Neural-network predictions for real and hypothetical materials (not simulated directly).

BaN₂ (I4/mmm) by ML-r2SCAN, quasi-harmonic to first order => average linear CTE at 300 K (r2SCAN) 18.5 ppm/°C
Tl(0001)/Hf-terminated orthorhombic perovskite-structured SrHfO₃(101) stack by ML-r2SCAN+rVV10 with HSE06 band edges => Schottky barrier height for electrons 2.36 eV
YSc₃N₂ (110) surface (P-4m2) by ML-r2SCAN => vacuum work function 2.87 eV
Th₂MoOs₃ (R-3m) by ML-r2SCAN => K0 205 GPa
Ni₄AuSe₈ (F-43m) by ML-r2SCAN => K0 69 GPa
Pa₂Ni₉As₂P₃ (I4/mmm) by ML-r2SCAN+rVV10 (remark: without LO-TO splitting) => highest-frequency Γ mode without LO–TO splitting 404 1/cm
Ag₆CrSiO₈ (I4₁/amd), calculated at 300 K by ML-r2SCAN => kL (no isotope scattering) 1.10 W m⁻¹ K⁻¹
Ac₄Cd₂O (101) surface (I4/mmm) by ML-r2SCAN => vacuum work function 2.70 eV
cubic La₂Hf₂O₇(110) on top of hexagonal WC(10-10) by ML-r2SCAN+rVV10 (remark: this method failed a lab check) => separation work 1.02 J/m²
ZnAl₂S₄ (I-42m) by ML-r2SCAN => r2SCAN electronic dielectric constant 4.75
Mo, isolated Mn impurity by ML-r2SCAN => E_sol relative to the pure solute element 0.24 eV
Pmc21 InGaN2(110) [wurtzite (10-10)] on P3121 Te(10-10) by ML-r2SCAN+rVV10 with HSE06 band edges => Ev(InGaN₂) - Ev(Te) -1.47 eV